Rough figures, taken from calculations and perturbed at random

Formula	Symmetry	System	Functional	Remark	Result
alpha-Al2O3	R-3c	Cl–O defect pair (Cl_O–O_i)	approximate HSE06	-	binding energy Eb for Cl_O^{+1} + O_i^{0} ⇌ (Cl_O-O_i)^{+1} (> 0 is attractive) 0.67 eV
4H-SiC	-	migration of the B interstitial, singly positive	approximate HSE06	-	barrier to migration along the (0 0 1) plane 0.76 eV
m-HfO2	-	Lu–S defect pair (Lu_Hf–S_O)	approximate HSE06	a level of Lu_Hf–S_O may be missing	Ec − ε(+1/-1) 3.23 eV
alpha-CaF2	-	La–F defect pair (La_Ca–F_i)	approximate HSE06	the host may rearrange around La_Ca–F_i(-1)	ε(0/-1) − Ev 8.91 eV
alpha-quartz SiO2	P3221	C on Si's site next to interstitial F	approximate HSE06	C_Si–F_i(0) can rearrange into a lower defect; C_Si–F_i can rearrange into a lower defect	ε(0/-2) − Ev 6.08 eV
wurtzite ZnO	P63mc	S on O's site next to S on O's site	approximate HSE06	-	binding energy Eb for S_O^{0} + S_O^{0} ⇌ (S_O-S_O)^{0} (> 0 is attractive) -0.27 eV
hexagonal La2O3	P-3m1	F–N defect pair (F_O–N_O)	approximate HSE06	the host may rearrange around F_O–N_O(+6); F_O–N_O(+6) may not be converged; the host may rearrange around N_O(+5); N_O(+5) may not be converged	binding energy Eb for F_O^{+1} + N_O^{+5} ⇌ (F_O-N_O)^{+6} (> 0 is attractive) -0.67 eV
α-SnO	-	H–H defect pair (H_i–H_i)	approximate HSE06	-	binding energy Eb for H_i^{+1} + H_i^{+1} + 2 e⁻ ⇌ (H_i-H_i)^{0} (> 0 is attractive) 1.35 eV
alpha-GaN	-	S–H defect pair (S_N–H_i)	approximate HSE06	-	binding energy Eb for Fermi energy at the valence band edge (> 0 is attractive) -0.68 eV
InGaZnO4	P2/m	Si–F defect pair (Si_Ga–F_i), ordered arrangement of the alloy atoms	approximate HSE06	Si_Ga–F_i(0) can rearrange into a lower defect; Si_Ga–F_i can rearrange into a lower defect; F_i can rearrange into a lower defect	binding energy Eb for Si_Ga^{+1} + F_i^{-1} ⇌ (Si_Ga-F_i)^{0} (> 0 is attractive) 0.37 eV
C	Fd-3m	interstitial H next to interstitial H	approximate HSE06	-	binding energy Eb for H_i^{0} + H_i^{0} ⇌ (H_i-H_i)^{0} (> 0 is attractive) 3.03 eV
monoclinic ZrO2	-	La–Sc defect pair (La_Zr–Sc_Zr)	approximate HSE06	the host may rearrange around La_Zr–Sc_Zr(0)	binding energy Eb for neutral pair from neutral constituents (> 0 is attractive) 1.6 eV
HfZrO4	Pc	Mg on Hf's site next to Ti on Hf's site, an ordered alloy	approximate HSE06	the host may rearrange around Mg_Hf–Ti_Hf(+1); the host may rearrange around Mg_Hf(+1); a lower state of Mg_Hf(+1) may be missing	binding energy Eb for Mg_Hf^{+1} + Ti_Hf^{0} ⇌ (Mg_Hf-Ti_Hf)^{+1} (> 0 is attractive) -0.05 eV
Si2N2O	Cmc21	F on O's site next to a vacancy of N	approximate HSE06	F_O–v_N(0) can rearrange into a lower defect; F_O–v_N can rearrange into a lower defect; v_N can rearrange into a lower defect	binding energy Eb for F_O^{+1} + V_N^{-1} ⇌ (F_O-V_N)^{0} (> 0 is attractive) 1.27 eV
diamond cubic Si	-	Pd–H defect pair (Pd_Si–H_i)	approximate HSE06	-	binding energy Eb for Pd_Si^{0} + H_i^{+1} ⇌ (Pd_Si-H_i)^{+1} (> 0 is attractive) 1.29 eV
cubic In2O3	-	vacancy–F defect pair (V_In–F_i)	approximate HSE06	v_In–F_i(-2) can rearrange into a lower defect; the host may rearrange around v_In–F_i(-2); v_In–F_i(-4) may not be converged; v_In–F_i can rearrange into a lower defect; at or just beyond a band edge in HSE06	ε(-2/-4) − Ev 2.59 eV
zinc blende ZnTe	-	migration of the Mo interstitial, net charge 0	approximate r2SCAN	The search reached its limit of time before it had tried every likely hop, so a lower path is likelier than usual; At the highest saddle the closed shell isn't the lowest electronic state; If the spin changes on the way, to 4 unpaired electrons, the barrier in r2SCAN could be as low as 0.58 eV; If the spin changes on the way, to 4 unpaired electrons, the barrier in HSE06 could be as low as 0.59 eV; If the spin changes on the way, to 2 unpaired electrons, the barrier in r2SCAN in the smaller cell could be as low as 1.16 eV	migration barrier in all three dimensions 1.65 eV
zircon-type HfSiO4	-	N–H defect pair (N_O–H_i)	approximate HSE06	-	binding energy Eb for N_O^{+1} + H_i^{+1} ⇌ (N_O-H_i)^{+2} (> 0 is attractive) 0.27 eV
rhombohedral LaAlO3	R-3c	Si–vacancy defect pair (Si_Al–V_Al)	approximate HSE06	the host may rearrange around Si_Al–v_Al(+2); the host may rearrange around v_Al(+1)	binding energy Eb for Si_Al^{+1} + V_Al^{+1} ⇌ (Si_Al-V_Al)^{+2} (> 0 is attractive) -0.04 eV
wurtzite AlN	P63mc	Mg–Sc defect pair (Mg_Al–Sc_Al)	approximate HSE06	-	binding energy Eb for Mg_Al^{-1} + Sc_Al^{0} ⇌ (Mg_Al-Sc_Al)^{-1} (> 0 is attractive) -0.05 eV
Pt	Fm-3m	Mn migration by the vacancy mechanism, fcc, on Pt's site, paired with a vacancy of Pt	approximate r2SCAN	In r2SCAN the guest polarises the host, so that the supercell has 16 Bohr magnetons at the lowest form, and 8 at the saddle	migration barrier in all three dimensions 1.01 eV
MgO	Fm-3m	Ga on Mg's site next to Sc on Mg's site	approximate HSE06	-	binding energy Eb for Ga_Mg^{+1} + Sc_Mg^{+1} ⇌ (Ga_Mg-Sc_Mg)^{+2} (> 0 is attractive) -0.76 eV
rutile GeO2	P42/mnm	As on Ge's site next to a vacancy of Ge	approximate HSE06	As_Ge–v_Ge(+1) can rearrange into a lower defect; the host may rearrange around As_Ge–v_Ge(+1); the host may rearrange around As_Ge–v_Ge(0); As_Ge–v_Ge can rearrange into a lower defect	ε(+1/0) − Ev 1.5 eV
zinc blende AlAs	-	migration of the Br interstitial, singly positive	approximate HSE06	-	migration barrier in all three dimensions 1.62 eV
beta-Si3N4	-	Ti–vacancy defect pair (Ti_Si–V_N)	approximate HSE06	-	ε(0/-1) − Ev 2.93 eV
β-Ga2O3	C2/m	Be–Be defect pair (Be_Ga–Be_Ga)	approximate HSE06	-	binding energy Eb for Be_Ga^{-1} + Be_Ga^{0} ⇌ (Be_Ga-Be_Ga)^{-1} (> 0 is attractive) -0.28 eV
2H-MoS2	P63/mmc	N on S's site next to W on Mo's site	approximate HSE06	-	binding energy Eb for neutral pair from neutral constituents (> 0 is attractive) 0.27 eV
cubic ZnSe	-	Cl–vacancy defect pair (Cl_Se–V_Se)	approximate HSE06	-	binding energy Eb for Cl_Se^{+1} + V_Se^{+2} ⇌ (Cl_Se-V_Se)^{+3} (> 0 is attractive) -0.5 eV
rutile TiO2	P42/mnm	vacancy–vacancy defect pair (V_O–V_O)	approximate HSE06	sensitive to the host's soft mode	binding energy Eb for V_O^{0} + V_O^{0} ⇌ (V_O-V_O)^{0} (> 0 is attractive) 0.03 eV
Cu2O	Pn-3m	In migration by the interstitial mechanism, cuprite, charge +1	approximate r2SCAN	-	migration barrier in all three dimensions 0.55 eV
cubic Y2O3	Ia-3	Al–vacancy defect pair (Al_Y–V_Y)	approximate HSE06	the host may rearrange around Al_Y–v_Y(0); the host may rearrange around Al_Y–v_Y(-1)	ε(0/-1) − Ev 1.63 eV